# Estimates from a network trained on simulations for materials that may not exist

Task: estimate the ML-r2SCAN+U and HSE06 result for monoclinic Mg4NiO5 in No. 12.
Answer: frequency of the most intense IR-active phonon 411 cm^-1

Task: estimate the ML-DFT-r2SCAN result for monoclinic Sr4Ni2Te3Au2O18 in No. 12.
Answer: frequency of the most intense IR-active phonon 540 cm^-1

Task: estimate the ML-DFT-r2SCAN result for trigonal AuGeP in No. 156.
Answer: frequency of the most intense IR-active phonon 382 cm^-1

Q: What does ML-DFT-r2SCAN give for triclinic BaSbF7 in No. 2?
A: The frequency of the most intense IR-active phonon is 608 cm^-1.

Q: What does ML-r2SCAN+U and HSE06 give for orthorhombic CeFe3O5 in No. 63?
A: The frequency of the most intense IR-active phonon is 296 cm^-1.

Q: What does ML-DFT-r2SCAN give for tetragonal ZrSn2GeO8 in No. 121?
A: The frequency of the most intense IR-active phonon is 506 cm^-1.

Task: estimate the ML-r2SCAN+rVV10 and r2SCAN result for BaSn2As2 in P42mc.
Answer: frequency of the most intense IR-active phonon 190 cm^-1

Q: What does ML-DFT-r2SCAN give for BaSbO(BO3) in Pnma?
A: The frequency of the most intense IR-active phonon is 1239 cm^-1.

Task: estimate the ML-r2SCAN+rVV10 and r2SCAN result for triclinic B2PH7NO5F5 in No. 2.
Answer: frequency of the most intense IR-active phonon 2869 cm^-1

Task: estimate the ML-r2SCAN and PBEsol+U result for monoclinic BP3Rh4F9 in No. 4.
Answer: frequency of the most intense IR-active phonon 964 cm^-1

Q: What does ML-r2SCAN+U and HSE06 give for rhombohedral Ca3Mn4Ga2As6O22 in No. 148?
A: The frequency of the most intense IR-active phonon is 673 cm^-1.

Q: What does ML-r2SCAN+U+rVV10 and HSE06 give for triclinic V3GeMo3Se6S8 in No. 1?
A: The frequency of the most intense IR-active phonon is 333 cm^-1.